Properties predicted by machine learning (not first-principles results)

| Compound | Method | Remark | Effective workfunction Φ_eff [eV] |
|---|---|---|---|
| Cr3Mn–a-HfO2 interface, with 7 O/nm² at the interface | ML-r2SCAN meta-GGA | a learned potential made the glass; this method failed a lab check | 4.55 |
| crystalline Co3Tc–a-ZrO2 interface | ML-r2SCAN meta-GGA | a learned potential made the glass; this method failed a lab check | 4.38 |
| Al3Ti–a-Al2O3 interface | ML-r2SCAN meta-GGA | a learned potential made the glass; this method failed a lab check | 3.70 |
| MnNi–a-HfO2 interface | ML-r2SCAN meta-GGA | a learned potential made the glass; this method failed a lab check | 4.20 |
| crystalline IrTaN2–a-HfSiO4 interface | ML-r2SCAN meta-GGA | a learned potential made the glass; this method failed a lab check | 4.97 |
| MgMo–a-HfO2 interface, with 4.5 O/nm² at the interface | ML-r2SCAN meta-GGA | a learned potential made the glass; this method failed a lab check | 3.50 |
| crystalline Hf3Ti–a-Al2O3 interface | ML-r2SCAN meta-GGA | a learned potential made the glass; this method failed a lab check | 3.59 |
| MnBi on amorphous Al2O3 | ML-r2SCAN meta-GGA | a learned potential made the glass; this method failed a lab check | 4.45 |
| crystalline TcNb–a-ZrO2 interface | ML-r2SCAN meta-GGA | a learned potential made the glass; this method failed a lab check | 3.88 |
| NiTc on amorphous Al2O3 | ML-r2SCAN meta-GGA | a learned potential made the glass; this method failed a lab check | 4.37 |
| Ir3Si–a-ZrO2 interface | ML-r2SCAN meta-GGA | a learned potential made the glass; this method failed a lab check | 4.66 |
| Co3Mg on amorphous HfSiO4 | ML-r2SCAN meta-GGA | a learned potential made the glass; this method failed a lab check | 3.82 |